{"formula": "RuAl(110)/BaF2(111) stack", "xc": "ML-r2SCAN+rVV10", "remark": "this method failed a lab check", "interfacial cleavage energy [J m⁻²]": 0.6}